ML-r²SCAN with HSE06's shift gives Si0.55Y0.28Al0.09La0.08Ox glass (remark: a learned potential made the glass; this method failed a lab check) a predicted Tauc gap energy E_T of 6.49 eV. ML-r2SCAN gives ScNi2In5 (Immm, No. 71) a predicted energy band gap of 0.00 eV. ML-r2SCAN predicts that silicon zirconium boron oxynitride glass (Si0.69Zr0.18B0.13O0.528N0.938) (remark: a learned potential made the glass) has a static dielectric constant ε_0 of 9.5. ML-HSE06 gives Sr5Ga2Sb (I4/mcm) a predicted energy band gap of 0.00 eV. ML-r²SCAN+rVV10 gives a Zn(0001) coating on Ti2N(111) (remark: this method failed a lab check) a W_sep of 2.08 J/m^2. ML-r2SCAN predicts that Cu3Mn (Fm-3m, No. 225) has a direction-averaged coefficient of linear thermal expansion (CLTE) at 300 K of 17.2 10⁻⁶/K. ML-r2SCAN predicts that ScPdAl (P-62m, No. 189) has a ħω_p of 4.06 eV. ML-r²SCAN+rVV10 predicts that a neutral vacancy on the Se sublattice in Y6AuTe3Se2 (C2/m, No. 12) (Se-rich) has a formation energy of 4.87 eV. ML-r²SCAN+rVV10 gives amorphous Mg57Si43 oxynitride with 14% N (remark: a learned potential made the glass) an energy of formation ΔE_f of -2.71 eV atom⁻¹. an ML model of a calculation of effective masses (r²SCAN on HSE06's structure, without spin-orbit coupling) gives LiSr2ReN4 (P2_1/m, No. 11) a ⟨m_h*⟩ of 2.16 m_e. ML-r²SCAN with HSE06's shift gives Nb0.52Bi0.48Ox glass (remark: a learned potential made the glass; this method failed a lab check) a predicted Tauc gap energy E_T of 3.76 eV. ML-r²SCAN+rVV10 with HSE06 band edges gives 1L-PtS2 contacted by NbN(100) (remark: this method failed a lab check) a barrier height Φ_Bn of 0.89 eV. ML-DD-RSH-CAM gives Si on As's site in SrGa2As2 (P2/m) (remark: further charges may be stable) an E(0/+1) - E_VBM of 0.01 eV. ML-r²SCAN+rVV10 with HSE06 band edges predicts that N on the Se site in GeAsSe (Pnna, No. 52) (remark: further charges may be stable) has an E(−1/0) - E_VBM of 0.78 eV. ML-r2SCAN predicts that OsV6Ga (P4122) has a bulk modulus B of 220 GPa. ML-r²SCAN+U gives Sr3Ti4CoF24 (P-1) (at 300 K) a phonon thermal conductivity of the isotopically pure crystal of 1.07 W/(m K). ML-r²SCAN+rVV10 predicts that a CuPd(110) coating on NiGe(210) (remark: this method failed a lab check) has a W_sep of 2.91 J/m^2. ML-r2SCAN predicts that Na3Au5S4(010) (Ccc2, No. 37) has a valence band maximum below the vacuum level of 4.74 eV. an ML model of the study of adsorption in HSE06 (starting from r²SCAN's structures) gives the (001) surface of MgBiFeO4 (P4/nmm) an E_ads of OH (HSE06) of 1.61 eV. ML-r²SCAN+rVV10 predicts that a cubic Li(110)/cubic Cu(110) stack (remark: this method failed a lab check) has a W_sep of 2.20 J/m^2. ML-HSE06 gives TiAgPd3F11 (Fmm2, No. 42) a predicted energy band gap of 2.56 eV. an ML model of the study of adsorption in HSE06 (starting from r²SCAN+rVV10's structures) predicts that Ti5CdB8Sb4S4(11-20) (R3m, No. 160) has a ΔE_O* (HSE06) of -1.25 eV. ML-r²SCAN with hybrid band edges gives a 4H-SiC channel with a Sc2Ge2O7 dielectric (remark: a learned potential made the glass; this method failed a lab check) a conduction band discontinuity ΔE_c (positive if higher in the insulator) of 0.46 eV. ML-HSE06 predicts that Al on the Si site in BaZn2Si2O7 (Cmcm, No. 63) (remark: further charges may be stable) has an E(0/+1) - E_VBM of 0.31 eV. ML-r²SCAN+rVV10 with HSE06 band edges predicts that a film of orthorhombic Li2PdO2(001) on orthorhombic Ca2SnO4(101) has a valence band discontinuity ΔE_v (positive if higher in the film) of 1.31 eV. ML-r2SCAN gives Sr6Au5 (Immm, No. 71) a bulk modulus B of 36.3 GPa. ML-r²SCAN with HSE06 band edges gives a film of CoGa3 on ZnO(000-1) (remark: this method failed a lab check) a barrier height Φ_Bn of -0.19 eV. ML-r2SCAN gives the V3Ti/HfO2 interface (remark: a learned potential made the glass) a W_sep (unrelaxed) of 3.82 J/m^2. ML-HSE06 gives Sc3ZrO7 (C222_1, No. 20) a predicted energy band gap of 0.52 eV. an ML model of the study of adsorption in HSE06+D4 (starting from r²SCAN+rVV10's structures) predicts that the (011) surface of RbP (P212121) has a HSE06-D4 adsorption energy of CO of -0.58 eV. ML-r²SCAN+rVV10 with HSE06 band edges predicts that a Pd(111) coating on LiF(110) has a barrier height Φ_Bn of 6.49 eV. ML-r²SCAN+rVV10 predicts that TaTc2Ge(221) (Fm-3m, No. 225) has a workfunction of 4.35 eV.